Output of a DFT surrogate for materials that may not exist.

| formula | symmetry | method | predicted band gap volume deformation potential [eV] |
|---|---|---|---|
| orthorhombic Ba₂GeS₃ | Fdd2, No. 43 | ML-r²SCAN | 0.81 |
| monoclinic GaO₅PSr | C2/c, No. 15 | ML-r²SCAN | -8.50 |
| C16H16N6 | P21/c | ML-r2SCAN+rVV10 | 0.93 |
| orthorhombic Bi₂MnSr₂ | Cmc2₁, No. 36 | ML-r2SCAN+rVV10 | 1.26 |
| Ta12MoO33 | C2 | ML-r²SCAN | -1.02 |
| orthorhombic LiO₇P₂Rb₃ | C222₁, No. 20 | ML-r²SCAN | -5.30 |
| monoclinic CdLu₂O₈Sc₂Sr | C2/m, No. 12 | ML-r²SCAN | -2.74 |
| tetragonal barium molybdate(VI) | I4₁/amd, No. 141 | ML-r²SCAN | 0.04 |
| triclinic C₈H₆CrO₄ | P1̄, No. 2 | ML-r2SCAN+rVV10 | 0.02 |
| Ga2Te3MoP2O7 | P-1 | ML-r2SCAN+U | 0.88 |
| triclinic C₂FLiO₄Sn | P1̄, No. 2 | ML-r2SCAN+rVV10 | 3.66 |
| monoclinic Ca₂Mo₄O₉Sc | C2/m, No. 12 | ML-r2SCAN+U | 0.66 |
| monoclinic Ca₆CoF₂H₂₁V₃ | P2₁/c, No. 14 | ML-r2SCAN+U | 0.17 |
| Sr3Ge2Al6O16 | Pc | ML-r²SCAN | -3.93 |